Estimated by a model fitted to DFT

Compound & Method & Remark & Result \\
\hline
trigonal Ta$_{2}$C (01$\bar{1}$1) grown on cubic AlP (110) & estimated r2SCAN+rVV10 & this method failed a lab check: work of separation & work of separation (WoS) 2.25 J/m2 \\
rhombohedral Bi$_{2}$Te$_{3}$ (0001) grown on cubic RbI (100) & estimated r2SCAN+rVV10 & - & work of separation (WoS) 0.21 J/m2 \\
P4/nmm NdOCl(001) on R-3m LiCoO2(10-14) & estimated r2SCAN+rVV10 & - & work of separation (WoS) 0.49 J/m2 \\
Cmcm ZrSi2(001) on F-43m ZnTe(110) & estimated r2SCAN+rVV10 & this method failed a lab check: work of separation & work of separation (WoS) 0.75 J/m2 \\
tetragonal WB (001) grown on tetragonal RbAlF$_{4}$ (001) & estimated r2SCAN+rVV10 & this method failed a lab check: work of separation & work of separation (WoS) 0.22 J/m2 \\
wolframite InNbO$_{4}$ (110) grown on orthorhombic GdAlO$_{3}$ (001) & estimated r2SCAN+rVV10 & - & work of separation (WoS) 2.56 J/m2 \\
Pt$_{3}$Sn (111)/rutile-type MgF$_{2}$ (110) & estimated r2SCAN+rVV10 & this method failed a lab check: a work of adhesion's change between two substrates & interfacial cleavage energy 0.52 J/m2 \\
hexagonal Ru (0001) grown on AuCu3-type TmIn$_{3}$ (110) & estimated r2SCAN+rVV10 & - & work of separation (WoS) 3.01 J/m2 \\
B2 VTc (110) grown on tetragonal InGaAs$_{2}$ (100) [zincblende (110)] & estimated r2SCAN+rVV10 & this method failed a lab check: work of separation & work of separation (WoS) 2.86 J/m2 \\
CrB-type TaB (111) grown on tetragonal Mn$_{2}$Au (001) & estimated r2SCAN+rVV10 & - & work of separation (WoS) 3.93 J/m2 \\
tetragonal Ba$_{2}$Nb$_{5}$O$_{9}$ (001) grown on rock-salt ThSe (100) & estimated r2SCAN+rVV10 & - & work of separation (WoS) 2.09 J/m2 \\
fcc Al (100) grown on antifluorite Na$_{2}$O (111) & estimated r2SCAN+rVV10 & this method failed a lab check: work of separation & work of separation (WoS) 0.41 J/m2 \\
hexagonal PtSn (10$\bar{1}$0) grown on trigonal CaCd$_{2}$P$_{2}$ (10$\bar{1}$1) & estimated r2SCAN+rVV10 & this method failed a lab check: work of separation & work of separation (WoS) 1 J/m2 \\
tetragonal Bi$_{2}$O$_{2}$Te (112) grown on cubic PbS (111) & estimated r2SCAN+rVV10 & - & work of separation (WoS) 0.49 J/m2 \\
tetragonal MoSi$_{2}$ (110) grown on orthorhombic Pd$_{3}$Te$_{2}$ (110) & estimated r2SCAN+rVV10 & - & work of separation (WoS) 2.59 J/m2 \\
monoclinic TaSb$_{2}$ (10$\bar{1}$) grown on hcp Er (0001) & estimated r2SCAN+rVV10 & - & work of separation (WoS) 2.44 J/m2 \\